Task: estimate the ML-DFT-r2SCAN result for CoAuSe2 (P63/mmc).
Answer: cohesive energy 3.58 eV/atom